Surrogate-model predictions

Calculations on Taᵢ diffusion in zinc-blende ZnTe (+2 charge state) with ML-DFT (r2SCAN) yield a migration barrier of 1.62 eV.
With ML-predicted hybrid DFT (HSE06), we obtain for Pdᵢ diffusion in zinc-blende gallium arsenide (neutral) a migration barrier of 0.28 eV.
With surrogate DFT (r2SCAN), we obtain for Coᵢ diffusion in cuprite cuprous oxide (neutral) a migration barrier of 0.56 eV.
With ML-estimated DFT (r2SCAN), we obtain for Mnᵢ diffusion in zinc-blende gallium phosphide (neutral) a migration barrier of 0.49 eV.
Calculations on Ba migration by the vacancy mechanism in HfO2 (P21/c) (monoclinic, on Hf's site, paired with a vacancy of Hf, charge -6) with ML-predicted DFT (r2SCAN) yield a migration barrier of 3.26 eV.
Calculations on Tiᵢ diffusion in tetragonal zirconia (neutral) with surrogate DFT (r2SCAN) yield a migration barrier of 1.54 eV.
With ML-estimated DFT (r2SCAN), we obtain for Cᵢ diffusion in wurtzite zinc oxide (-2 charge state) a migration barrier of 1.4 eV.
Calculations on V_Zn-mediated Sn_Zn diffusion in zinc-blende ZnSe (neutral) with ML-predicted DFT (r2SCAN) yield a migration barrier of 1.64 eV.
Calculations on Tiᵢ diffusion in rutile tin dioxide (+1 charge state) with estimated hybrid DFT (HSE06) yield a migration barrier of 0.97 eV.